ML estimates for materials that may not exist (not first-principles results):

WC on Ge(001) | ML-r2SCAN with HSE06 band edges (remark: this method failed a lab check) | barrier height Φ_Bn 0.56 eV
film of ZrNi₂Ga on Cd₂SeTe(001) | ML-r2SCAN with HSE06 band edges (remark: this method failed a lab check) | barrier height Φ_Bn -0.13 eV
film of MoB on Si(111), with S segregated at the interface | ML-r2SCAN with HSE06 band edges (remark: this method failed a lab check) | barrier height Φ_Bn 0.45 eV
film of TaGe₂ on ZnO(0001) | ML-r2SCAN with HSE06 band edges (remark: this method failed a lab check) | barrier height Φ_Bn -0.63 eV
film of LaTe on InGaP₂(110) | ML-r2SCAN with HSE06 band edges (remark: this method failed a lab check) | barrier height Φ_Bn 0.79 eV
film of Ta₂Co on Ge(001) | ML-r2SCAN with HSE06 band edges (remark: this method failed a lab check) | barrier height Φ_Bn 0.58 eV
film of CrPt₃ on β-Ga₂O₃(001) | ML-r2SCAN with HSE06 band edges (remark: this method failed a lab check) | barrier height Φ_Bn 0.93 eV
film of ErAu₂ on Si(001), with Sn segregated at the interface | ML-r2SCAN with HSE06 band edges (remark: this method failed a lab check; 4f levels left out) | barrier height Φ_Bn 0.26 eV
film of TaB₂ on ZnO(0001̄) | ML-r2SCAN with HSE06 band edges (remark: this method failed a lab check) | barrier height Φ_Bn 0.02 eV
film of PdSn₄ on Ga₂AsSb(001) | ML-r2SCAN with HSE06 band edges (remark: this method failed a lab check) | barrier height Φ_Bn 0.18 eV
film of ZrOs₂ on GaN(0001) | ML-r2SCAN with HSE06 band edges (remark: this method failed a lab check) | barrier height Φ_Bn 0.54 eV
film of Pd₂Mn on Ge(110) | ML-r2SCAN with HSE06 band edges (remark: this method failed a lab check) | barrier height Φ_Bn 0.58 eV
LaGa2 on O-terminated diamond(001) | ML-r2SCAN with HSE06 band edges (remark: this method failed a lab check) | barrier height Φ_Bn 3.97 eV
Ni2In3 on c-BN(001) | ML-r2SCAN with HSE06 band edges (remark: this method failed a lab check) | barrier height Φ_Bn 3.18 eV
film of MoAl₅ on diamond(110) | ML-r2SCAN with HSE06 band edges (remark: this method failed a lab check) | barrier height Φ_Bn 4.43 eV
film of ZrGa on BeTe(001) | ML-r2SCAN with HSE06 band edges (remark: this method failed a lab check) | barrier height Φ_Bn 1.75 eV
film of VNi₂ on GaSb(001) | ML-r2SCAN with HSE06 band edges (remark: this method failed a lab check) | barrier height Φ_Bn 0.42 eV
film of TiRh₃ on Si(111) | ML-r2SCAN with HSE06 band edges (remark: this method failed a lab check) | barrier height Φ_Bn 0.62 eV
film of LaH₂ on Ge(110) | ML-r2SCAN with HSE06 band edges (remark: this method failed a lab check) | barrier height Φ_Bn 0.53 eV
film of TiRu on SiGe(110) | ML-r2SCAN with HSE06 band edges (remark: this method failed a lab check) | barrier height Φ_Bn 0.59 eV
film of LaC₂ on SiGe(110) | ML-r2SCAN with HSE06 band edges (remark: this method failed a lab check) | barrier height Φ_Bn 0.65 eV
WIr on β-Ga2O3(-201) | ML-r2SCAN with HSE06 band edges (remark: this method failed a lab check) | barrier height Φ_Bn 0.35 eV
film of VP₄ on GaN(0001̄) | ML-r2SCAN with HSE06 band edges (remark: this method failed a lab check) | barrier height Φ_Bn 0.39 eV
film of Cr₃Ge on InAs(001) | ML-r2SCAN with HSE06 band edges (remark: this method failed a lab check) | barrier height Φ_Bn -0.34 eV
film of VSi₂ on 4H-SiC(0001̄) | ML-r2SCAN with HSE06 band edges (remark: this method failed a lab check) | barrier height Φ_Bn 1.56 eV
film of PtTe₂ on diamond(111) | ML-r2SCAN with HSE06 band edges (remark: this method failed a lab check) | barrier height Φ_Bn 3.91 eV
film of ScNiGa₂ on AlGaN₂(0001) | ML-r2SCAN with HSE06 band edges (remark: this method failed a lab check) | barrier height Φ_Bn 1.72 eV
film of TiIr₃ on c-BN(110) | ML-r2SCAN with HSE06 band edges (remark: this method failed a lab check) | barrier height Φ_Bn 3.27 eV
ScRu on InGaP2(110) | ML-r2SCAN with HSE06 band edges (remark: this method failed a lab check) | barrier height Φ_Bn 0.72 eV
film of ScRu on O-terminated diamond(110) | ML-r2SCAN with HSE06 band edges (remark: this method failed a lab check) | barrier height Φ_Bn 3.92 eV
film of PdSn₃ on Ge(001) | ML-r2SCAN with HSE06 band edges (remark: this method failed a lab check) | barrier height Φ_Bn 0.64 eV
film of YB₁₂ on SiGe(110) | ML-r2SCAN with HSE06 band edges (remark: this method failed a lab check) | barrier height Φ_Bn 0.64 eV